Machine-learning estimates, not calculations

We ran ML-estimated r2SCAN+rVV10 on CsCl-type ErMg (110)/trigonal CaMg2Bi2 (0001) (remark: this method failed a lab check: work of separation) and found that its interface separation energy is 1.34 J m-2.

We ran ML-estimated r2SCAN+rVV10 on hexagonal Co (0001)/NaCl-type InTe (111) and found that its interface separation energy is 1.71 J m-2.

We ran ML-estimated r2SCAN+rVV10 on Fm-3m TaN(100) on P21/m TaSe3(10-1) and found that its interface separation energy is 0.97 J m-2.

When Be (0001) deposited on WO3 (001) is calculated with ML-estimated r2SCAN+rVV10 (remark: this method failed a lab check: a work of adhesion's change between two substrates), the work of interfacial separation per unit area is 1.53 J m-2.

When Cmcm Hf3AlN(001) on Fm-3m Ag(111) is calculated with ML-estimated r2SCAN+rVV10, the interface separation energy is 2.46 J m-2.

When antifluorite Ir2P (100)/NaCl-type ThSe (100) is calculated with ML-estimated r2SCAN+rVV10, the interface separation energy is 3.88 J m-2.

When rhombohedral Ni3S2 (01-12)/pyroxene-type BiGaO3 (001) is calculated with ML-estimated r2SCAN+rVV10 (remark: this method failed a lab check: work of separation), the interface separation energy is 1.28 J m-2.

We ran ML-estimated r2SCAN+rVV10 on orthorhombic Fe3Al2Si4 (010)/tetragonal MoO2 (100) and found that its interface separation energy is 2.19 J m-2.

When hexagonal Cr2AlC (10-10)/tetragonal Sn (100) is calculated with ML-estimated r2SCAN+rVV10, the interface separation energy is 1.49 J m-2.

We ran ML-estimated r2SCAN+rVV10 on tetragonal NbP (001)/cubic PbSe (100) (remark: this method failed a lab check: work of separation) and found that its interface separation energy is 2.28 J m-2.

We ran ML-estimated r2SCAN+rVV10 on cubic TiC (100)/orthorhombic PdP2O6 (010) (remark: this method failed a lab check: work of separation) and found that its interface separation energy is 0.97 J m-2.

We ran ML-estimated r2SCAN+rVV10 on Im-3m W(110) on Fm-3m KCl(100) (remark: this method failed a lab check: work of separation) and found that its interface separation energy is 0.34 J m-2.

We ran ML-estimated r2SCAN+rVV10 on Fe2P-type Pd2Si (11-21)/hexagonal Nb3Te4 (10-10) and found that its interface separation energy is 1.52 J m-2.

When cubic TmMg (110)/fcc Cu (111) is calculated with ML-estimated r2SCAN+rVV10, the interface separation energy is 2.96 J m-2.

When cubic NiAl (110)/orthorhombic Ba2ZnAs2 (110) is calculated with ML-estimated r2SCAN+rVV10 (remark: this method failed a lab check: work of separation), the interface separation energy is 0.77 J m-2.

We ran ML-estimated r2SCAN+rVV10 on Pd(001) on TiAl-ended Ti3AlC(111) (antiperovskite structure) (remark: this method has passed no lab check, and failed one on pairs that react) and found that its work of interfacial separation per unit area is 5.18 J m-2.

We ran ML-estimated r2SCAN+rVV10 on R-3m KPrS2(0001) on Fd-3m Ge(111) and found that its interface separation energy is 0.36 J m-2.

We ran ML-estimated r2SCAN+rVV10 on tetragonal Cu2CdGeSe4 (001)/cubic PtP2 (100) and found that its interface separation energy is 0.86 J m-2.

We ran ML-estimated r2SCAN+rVV10 on I4/mcm Ir3Si(101) on Pnma Ca2Ge(001) (remark: this method failed a lab check: work of separation) and found that its interface separation energy is 2.72 J m-2.

When Fd-3m LaMg2(100) on P-3m1 Ag2F(01-11) is calculated with ML-estimated r2SCAN+rVV10, the interface separation energy is 3.21 J m-2.

We ran ML-estimated r2SCAN+rVV10 on anti-K2NiF4-type Ca4Bi2O (001)/cubic KZnF3 (100) and found that its interface separation energy is 0.93 J m-2.

When Fm-3m Pb(110) on Fd-3m ZnFe2O4(110) is calculated with ML-estimated r2SCAN+rVV10 (remark: this method failed a lab check: work of separation), the interface separation energy is 1.16 J m-2.

We ran ML-estimated r2SCAN+rVV10 on hexagonal Re (10-10)/rhombohedral SmSI (0001) (remark: this method failed a lab check: work of separation) and found that its interface separation energy is 0.47 J m-2.

We ran ML-estimated r2SCAN+rVV10 on P63/mmc PtSn(10-10) on P4/nmm AgLaOS(001) (remark: this method failed a lab check: work of separation) and found that its interface separation energy is 1.42 J m-2.

When cubic CsBr (100)/chalcopyrite MgGeAs2 (001) is calculated with ML-estimated r2SCAN+rVV10, the interface separation energy is 0.8 J m-2.

When tetragonal TiAl3 (001)/monoclinic TiS3 (001) is calculated with ML-estimated r2SCAN+rVV10 (remark: this method failed a lab check: work of separation), the interface separation energy is 2.03 J m-2.

When monoclinic Co2Al9 (001)/orthorhombic Ba2PdF6 (100) is calculated with ML-estimated r2SCAN+rVV10 (remark: this method failed a lab check: work of separation), the interface separation energy is 1.44 J m-2.

We ran ML-estimated r2SCAN+rVV10 on Fm-3m CoSi2(111) on P42/mnm NiF2(110) (remark: this method failed a lab check: work of separation) and found that its interface separation energy is 1 J m-2.

When P63/mcm Hf5Ge3(10-10) on P63/mmc MoS2(0001) is calculated with ML-estimated r2SCAN+rVV10 (remark: this method failed a lab check: work of separation), the interface separation energy is 1.91 J m-2.

We ran ML-estimated r2SCAN+rVV10 on D019 Ti3Al (0001)/rhombohedral MgPSe3 (0001) (remark: this method failed a lab check: work of separation) and found that its interface separation energy is 2.27 J m-2.

We ran ML-estimated r2SCAN+rVV10 on I4/mmm WSi2(110) on P63/mmc V2AlC(0001) and found that its interface separation energy is 5.29 J m-2.

We ran ML-estimated r2SCAN+rVV10 on Y (0001) deposited on LaB6 (111) (remark: this method has passed no lab check, and failed one on pairs that react) and found that its work of interfacial separation per unit area is 2.31 J m-2.